Formula	Theory	Remark	Energy of formation [eV/atom]
a-Co₉₃Ta₇	ML-r2SCAN meta-GGA	a learned potential made the glass	0.09
a-Nb₇₀B₃₀	ML-r2SCAN meta-GGA	a learned potential made the glass	-0.18
amorphous 41Nb₂O₅-23P₂O₅-36.1MgO (mol%)	ML-r2SCAN+rVV10	a learned potential made the glass	-2.78
amorphous La86Si14 oxynitride with 42% N	ML-r2SCAN+rVV10	a learned potential made the glass	-2.66
amorphous 81ZrO₂-19Lu₂O₃ (mol%)	ML-r2SCAN+rVV10	a learned potential made the glass	-3.72
a-Fe₇₅B₁₈Nb₇	ML-r2SCAN meta-GGA	a learned potential made the glass	0.04
amorphous 40SnO₂-38.9SiO₂-15.8ZnO-5.3In₂O₃ (mol%)	ML-r2SCAN+rVV10	a learned potential made the glass	-2.17
amorphous Ga84B12Si4 oxide	ML-r2SCAN+rVV10	a learned potential made the glass	-2.09
a-Ta₆₈Sb₁₀Se₂₂	ML-r2SCAN+rVV10	a learned potential made the glass	-0.21
amorphous 56.4SiO₂-37.2MgO-3.7P₂O₅-2.7Al₂O₃ (mol%)	ML-r2SCAN+rVV10	a learned potential made the glass	-2.95
a-Ge₂₁Sb₃₀Ga₈Te₄₁	ML-r2SCAN+rVV10	a learned potential made the glass	0.02
a-Zr₇₁N₂₁H₈ (ρ = 2.469 g/cm³)	ML-r2SCAN+rVV10	a learned potential made the glass	-0.69